Estimates, from a fitted model

Table. ML-estimated enthalpy of formation [eV/atom].
Ni3As | -0.32
MgHg2Br4 | -1.04
Co2Se3 | -0.37
NiSb3 | -0.17
Ru0.94Rh0.06S1.95 | -0.68
CoSb2Te4 | -0.15
Al2SiSe | -0.44
Ga2HgO4 | -1.72
Yb3.7Sn0.3 | -0.19
MgSn6 | -0.10
NH4Ga(CrO4)2 | -1.51
Fe2Se3O12 | -1.01
Fe2Cu3I6Cl4 | -0.56
Mn2Zn11 | -0.05
C14 Laves phase CaCd2 | -0.32
InO | -1.59
Al1.6Nd0.4CdO4 | -2.89
Cu12Sb4Se13 | -0.25
RbCa2Zn2FeF12 | -3.21
Ag2TiTeS6 | -0.50
H3BN2 | -0.50
Zn2CH2S5 | -0.46
Zn0.96Cu0.04WO4 | -2.10
RhBr3 | -0.59